# Properties predicted by machine learning for possibly hypothetical materials (not simulated directly)

At the ML-r2SCAN+rVV10 with HSE06 band edges level, Fm-3m MgSe(100) on Cmcm La3TaO7(100), fit 2 shows an E_v(MgSe) - E_v(La3TaO7) of 1.33 eV.
According to ML-r2SCAN+rVV10 with HSE06 band edges, the rhombohedral CaCO3 (10-14)/tetragonal CuInSe2 (101) heterointerface has an E_v(CaCO3) - E_v(CuInSe2) of -2.80 eV.
According to ML-r2SCAN+rVV10 with HSE06 band edges, the hexagonal MoS2 (0001)/trigonal B2O3 (01-11) heterointerface has an E_v(MoS2) - E_v(B2O3) of 4.00 eV.
At the ML-r2SCAN+rVV10 with HSE06 band edges level, the cubic LaN (100)/tetragonal Sr2TiO4 (001) heterointerface shows an E_v(LaN) - E_v(Sr2TiO4) of 2.29 eV.
According to ML-r2SCAN+rVV10 with HSE06 band edges, Fm-3m K2Te(111) on P-3m1 Pr2O2S(0001) (remark: 4f levels left out) has an E_v(K2Te) - E_v(Pr2O2S) of 1.07 eV.
At the ML-r2SCAN+rVV10 with HSE06 band edges level, the monoclinic NdS2 (100)/cubic BaS (100) heterointerface, coincidence cell 2 (remark: 4f levels left out) shows an E_v(NdS2) - E_v(BaS) of 0.22 eV.
According to ML-r2SCAN+rVV10 with HSE06 band edges, the spinel MgIn2S4 (100)/rhombohedral B6As (0001) heterointerface has an E_v(MgIn2S4) - E_v(B6As) of -0.28 eV.
At the ML-r2SCAN+rVV10 with HSE06 band edges level, the trigonal CaMg2Bi2 (0001)/cubic Cs2GeF6 (110) heterointerface shows an E_v(CaMg2Bi2) - E_v(Cs2GeF6) of 7.04 eV.
At the ML-r2SCAN+rVV10 with HSE06 band edges level, the cubic SrTiO3 (110)/rhombohedral KDyS2 (0001) heterointerface (remark: 4f levels left out) shows an E_v(SrTiO3) - E_v(KDyS2) of -2.99 eV.
According to ML-r2SCAN+rVV10 with HSE06 band edges, P21 HfZrO4(10-2) [ferroelectric hafnia (210)] on I-42d CuInS2(110) has an E_v(HfZrO4) - E_v(CuInS2) of -2.66 eV.
At the ML-r2SCAN+rVV10 with HSE06 band edges level, the perovskite CaSnO3 (010)/zircon-type HfSiO4 (110) heterointerface shows an E_v(CaSnO3) - E_v(HfSiO4) of 0.54 eV.
According to ML-r2SCAN+rVV10 with HSE06 band edges, R-3m Sr3P2O8(01-12) on I-42d CdSnP2(100) has an E_v(Sr3P2O8) - E_v(CdSnP2) of -2.92 eV.
According to ML-r2SCAN+rVV10 with HSE06 band edges, the orthorhombic GeS (100)/orthorhombic InGaN2 (010) [wurtzite (10-10)] heterointerface has an E_v(GeS) - E_v(InGaN2) of 1.00 eV.
At the ML-r2SCAN+rVV10 with HSE06 band edges level, the tetragonal CdZnTe2 (100) [zincblende (110)]/cubic Si (100) heterointerface shows an E_v(CdZnTe2) - E_v(Si) of -0.40 eV.
According to ML-r2SCAN+rVV10 with HSE06 band edges, the orthorhombic Ca2Ge (100)/cubic La2O3 (110) heterointerface has an E_v(Ca2Ge) - E_v(La2O3) of 4.05 eV.
At the ML-r2SCAN+rVV10 with HSE06 band edges level, the TiO2 (112) (I4_1/amd)/tetragonal Cs2HgO2 (101) heterointerface shows an E_v(TiO2) - E_v(Cs2HgO2) of -2.79 eV.
At the ML-r2SCAN+rVV10 with HSE06 band edges level, F-43m AlP(110) on R-3m NaErS2(10-14) (remark: 4f levels left out) shows an E_v(AlP) - E_v(NaErS2) of 0.93 eV.
According to ML-r2SCAN+rVV10 with HSE06 band edges, the pyrite-type RuSe2 (100)/orthorhombic Rh2S3 (100) heterointerface has an E_v(RuSe2) - E_v(Rh2S3) of -0.62 eV.
According to ML-r2SCAN+rVV10 with HSE06 band edges, Fm-3m Li3Sb(111) on Cmc21 BaZnF4(010) has an E_v(Li3Sb) - E_v(BaZnF4) of 6.38 eV.
At the ML-r2SCAN+rVV10 with HSE06 band edges level, the trigonal SrZn2P2 (10-11)/cubic ScAuSn (110) heterointerface shows an E_v(SrZn2P2) - E_v(ScAuSn) of -0.85 eV.
According to ML-r2SCAN+rVV10 with HSE06 band edges, Cmc21 BaMgF4(010) on I-4 BAsO4(100) has an E_v(BaMgF4) - E_v(BAsO4) of 1.30 eV.
At the ML-r2SCAN+rVV10 with HSE06 band edges level, the cubic Si (110)/cubic Lu2O3 (100) heterointerface shows an E_v(Si) - E_v(Lu2O3) of 3.12 eV.
According to ML-r2SCAN+rVV10 with HSE06 band edges, F-43m GaN(110) on C2/c Bi2Se3O10(110) has an E_v(GaN) - E_v(Bi2Se3O10) of 1.58 eV.
At the ML-r2SCAN+rVV10 with HSE06 band edges level, the zinc-blende BeTe (100)/tetragonal SnO2 (100) heterointerface, coincidence cell 4 shows an E_v(BeTe) - E_v(SnO2) of 3.26 eV.